Within ML-r²SCAN, AuPdPS₂ in Cmc2₁ is found to have an elastic constant C12 of 41 GPa.

BaSe₂F₁₀ in C2/c was studied in ML-r²SCAN+rVV10, where its elastic constant C12 equals 20 GPa.

Within ML-r²SCAN, Ca2MnSiGe3Pd5 in Cm is found to have an elastic constant C12 of 68 GPa.

La4AgSe2S in P2/m was studied in ML-r²SCAN+rVV10, where its elastic constant C12 equals 44 GPa.

Within ML-r²SCAN, VWFe6 in P21212 is found to have an elastic constant C12 of 125 GPa.

Ti₃₂Al₇GaSb₈ in R3̄m was studied in ML-r²SCAN, where its elastic constant C12 equals 86 GPa.

CeNd₂Al₃Ni₂₁P₈ in P4̄m2 was studied in ML-r²SCAN, where its elastic constant C12 equals 119 GPa.

Within ML-r²SCAN, Ce₂ThN₃ in Immm is found to have an elastic constant C12 of 77 GPa.

Sc₅Co₄Rh in P4/mmm was studied in ML-r²SCAN, where its elastic constant C12 equals 59 GPa.

CsAlW₂O₈ (cesium aluminum tungstate) in C2/c was studied in ML-r²SCAN, where its elastic constant C12 equals 24 GPa.

Zr₃RhCrAuZn₃ in P6̄ was studied in ML-r²SCAN, where its elastic constant C12 equals 85 GPa.

Ba₃F₄As₄ in Immm was studied in ML-r²SCAN, where its elastic constant C12 equals 33 GPa.